Predictions of a model fitted to DFT

When C incorporated on the Bi sublattice (C_Bi) in tetragonal BiAlNi2Ti2 [I-42d] (in the growth limit that most favours this defect) is calculated with ML-r²SCAN with HSE06 band edges (remark: further charges may be stable), the ΔEf(q = -1) with the Fermi energy at the VBM is 6.2 eV.